# Predictions of a model fitted to DFT for real and hypothetical materials

Calculations on Th2Rb2S5 in Cmce, orthorhombic with ML-r2SCAN+rVV10 yield a shear modulus of 26.2 GPa.
With ML-r2SCAN meta-GGA, we obtain for AlRh6La in P4/mmm, tetragonal a shear modulus of 64 GPa.
Calculations on Ag2CeTl2Se4 in Cc, monoclinic with ML-r2SCAN meta-GGA yield a shear modulus of 13.2 GPa.
Calculations on Be3B7N7Te3 in P-1, triclinic with ML-r2SCAN meta-GGA yield a shear modulus of 41.3 GPa.
With ML-r2SCAN meta-GGA, we obtain for TiPd2O6 in Pnn2, orthorhombic a shear modulus of 87 GPa.
Calculations on W4UCaO16 in P2/c, monoclinic with ML-r2SCAN meta-GGA yield a shear modulus of 35.1 GPa.
Calculations on ordered SbTe1.5SeS3.5 in Cm, monoclinic with ML-r2SCAN meta-GGA yield a shear modulus of 8.3 GPa.
Calculations on Be3CaSi4O12 in P2/c, monoclinic with ML-r2SCAN meta-GGA yield a shear modulus of 72 GPa.
Calculations on Co2Cr6ZrAs10 in Pm, monoclinic with ML-r2SCAN meta-GGA yield a shear modulus of 67 GPa.
Calculations on NiSmSi in Pnma, orthorhombic with ML-r2SCAN meta-GGA yield a shear modulus of 53 GPa.
With ML-r2SCAN meta-GGA, we obtain for Mg4LuO10B3 in Cm, monoclinic a shear modulus of 63 GPa.
Calculations on GeCoCrNbO6 in Ama2 with ML-r2SCAN+rVV10 yield a shear modulus of 70 GPa.